# Output of a DFT surrogate for real and hypothetical materials (not first-principles results)

1. amorphous In-Bi-O (cation ratio In:Bi = 83:17): ML-r2SCAN+rVV10 (remark: a learned potential made the glass) elastic modulus 89 GPa
2. CaMg2TlN3 (Cmc21, #36): ML-r2SCAN mean κ<sub>lat</sub> at room temperature with no phonon–isotope scattering (r2SCAN phonon BTE) 6.2 W/mK